# Machine-learning estimates for real and hypothetical materials (not first-principles results)

We ran ML-r2SCAN+rVV10 on Li2GdYTe4 [C2/m] and found that its density is 5.57 g/cm³.

When W6TiSb (tungsten titanium antimonide) [P4/mmm] is calculated with ML-DFT-r2SCAN, the rms Fermi velocity is 4.75 ×10⁵ m/s.

We ran ML-DFT-r2SCAN on Ca20Y2Sc3Al2Pd3 [P4/mmm] and found that its interband ε2 (3 eV) is 3.81.

We ran ML-DFT-r2SCAN on intermetallic Ni2RuHg [P4/mmm] and found that its interband ε2 (2 eV) is 27.9.